amorphous SiO2/HfO2 with an oxide layer of 75% Zr and 25% Rb | ML-DFT-r2SCAN (remark: a learned potential made the glass; this method failed a lab check; the HfO2 is largely crystalline) | threshold shift: -0.67 V
amorphous SiO2/HfO2 with an oxide layer of 50% Li and 50% Sn | ML-DFT-r2SCAN (remark: a learned potential made the glass; this method failed a lab check; the HfO2 is largely crystalline) | threshold shift: -0.47 V
amorphous SiO$_{2}$/HfO$_{2}$ interface modified by an oxide layer of 50 at.% Sr and 50 at.% W on a cation basis | ML-DFT-r2SCAN (remark: a learned potential made the glass; this method failed a lab check; the HfO2 is largely crystalline) | threshold shift: -0.66 V
amorphous SiO2/HfO2 with an oxide layer of 75% Dy and 25% Rb | ML-DFT-r2SCAN (remark: a learned potential made the glass; this method failed a lab check; the HfO2 is largely crystalline) | threshold shift: -0.80 V
amorphous SiO$_{2}$/HfO$_{2}$ interface modified by an oxide layer of 75 at.% V and 25 at.% Rb on a cation basis | ML-DFT-r2SCAN (remark: a learned potential made the glass; this method failed a lab check; the HfO2 is largely crystalline) | threshold shift: -0.89 V
amorphous SiO2/HfO2 with an oxide layer of Ag | ML-DFT-r2SCAN (remark: a learned potential made the glass; this method failed a lab check; the HfO2 is largely crystalline) | threshold shift: -0.95 V
amorphous SiO$_{2}$/HfO$_{2}$ interface modified by an oxide layer of 75 at.% Cs and 25 at.% Lu on a cation basis | ML-DFT-r2SCAN (remark: a learned potential made the glass; this method failed a lab check; the HfO2 is largely crystalline) | threshold shift: -1.74 V
amorphous SiO$_{2}$/HfO$_{2}$ interface modified by an oxide layer of 75 at.% La and 25 at.% P on a cation basis | ML-DFT-r2SCAN (remark: a learned potential made the glass; this method failed a lab check; the HfO2 is largely crystalline) | threshold shift: -0.56 V
amorphous SiO$_{2}$/HfO$_{2}$ interface modified by an oxide layer of 50 at.% In and 50 at.% U on a cation basis | ML-DFT-r2SCAN (remark: a learned potential made the glass; this method failed a lab check; the HfO2 is largely crystalline) | threshold shift: -0.13 V
amorphous SiO$_{2}$/HfO$_{2}$ interface modified by an oxide layer of 75 at.% Pm and 25 at.% Ho on a cation basis | ML-DFT-r2SCAN (remark: a learned potential made the glass; this method failed a lab check; the HfO2 is largely crystalline) | threshold shift: -0.50 V
amorphous SiO2/HfO2 with an oxide layer of 75% Ga and 25% Ra | ML-DFT-r2SCAN (remark: a learned potential made the glass; this method failed a lab check; the HfO2 is largely crystalline) | threshold shift: -0.37 V
amorphous SiO$_{2}$/HfO$_{2}$ interface modified by an oxide layer of 50 at.% Nb and 50 at.% Ge on a cation basis | ML-DFT-r2SCAN (remark: a learned potential made the glass; this method failed a lab check; the HfO2 is largely crystalline) | threshold shift: -0.15 V
amorphous SiO$_{2}$/HfO$_{2}$ interface modified by an oxide layer of 75 at.% Ta and 25 at.% Tl on a cation basis | ML-DFT-r2SCAN (remark: a learned potential made the glass; this method failed a lab check; the HfO2 is largely crystalline) | threshold shift: -0.45 V
amorphous SiO$_{2}$/HfO$_{2}$ interface modified by an oxide layer of 75 at.% Be and 25 at.% Ga on a cation basis | ML-DFT-r2SCAN (remark: a learned potential made the glass; this method failed a lab check; the HfO2 is largely crystalline) | threshold shift: 0.14 V
amorphous SiO$_{2}$/HfO$_{2}$ interface modified by an oxide layer of 50 at.% Na and 50 at.% Tl on a cation basis | ML-DFT-r2SCAN (remark: a learned potential made the glass; this method failed a lab check; the HfO2 is largely crystalline) | threshold shift: -1.38 V
amorphous SiO$_{2}$/HfO$_{2}$ interface modified by an oxide layer of 50 at.% Be and 50 at.% Mg on a cation basis | ML-DFT-r2SCAN (remark: a learned potential made the glass; this method failed a lab check; the HfO2 is largely crystalline) | threshold shift: -0.15 V
amorphous SiO2/HfO2 with an oxide layer of 75% Sc and 25% La | ML-DFT-r2SCAN (remark: a learned potential made the glass; this method failed a lab check; the HfO2 is largely crystalline) | threshold shift: -0.28 V
amorphous SiO$_{2}$/HfO$_{2}$ interface modified by an oxide layer of 50 at.% Y and 50 at.% V on a cation basis | ML-DFT-r2SCAN (remark: a learned potential made the glass; this method failed a lab check; the HfO2 is largely crystalline) | threshold shift: -0.24 V
amorphous SiO$_{2}$/HfO$_{2}$ interface modified by an oxide layer of 75 at.% Ba and 25 at.% B on a cation basis | ML-DFT-r2SCAN (remark: a learned potential made the glass; this method failed a lab check; the HfO2 is largely crystalline) | threshold shift: -1.22 V
amorphous SiO$_{2}$/HfO$_{2}$ with a dipole layer of Te oxide (10.9×10¹⁴ cations/cm²) | ML-DFT-r2SCAN (remark: a learned potential made the glass; this method failed a lab check; the HfO2 is largely crystalline) | threshold shift: -0.91 V
amorphous SiO$_{2}$/HfO$_{2}$ interface modified by an oxide layer of 50 at.% Y and 50 at.% Sc on a cation basis | ML-DFT-r2SCAN (remark: a learned potential made the glass; this method failed a lab check; the HfO2 is largely crystalline) | threshold shift: -0.27 V
amorphous SiO$_{2}$/HfO$_{2}$ interface modified by an oxide layer of 75 at.% B and 25 at.% Sn on a cation basis | ML-DFT-r2SCAN (remark: a learned potential made the glass; this method failed a lab check; the HfO2 is largely crystalline) | threshold shift: -0.13 V
amorphous SiO$_{2}$/HfO$_{2}$ stack with an oxide layer whose cations are 50% barium and 50% rubidium at a combined areal density of 3.6×10¹⁴ cm⁻² | ML-DFT-r2SCAN (remark: a learned potential made the glass; this method failed a lab check; the HfO2 is largely crystalline) | threshold shift: -1.80 V
amorphous SiO$_{2}$/HfO$_{2}$ stack with an oxide layer whose cations are 50% barium and 50% zirconium at a combined areal density of 10.9×10¹⁴ cm⁻² | ML-DFT-r2SCAN (remark: a learned potential made the glass; this method failed a lab check; the HfO2 is largely crystalline) | threshold shift: -0.86 V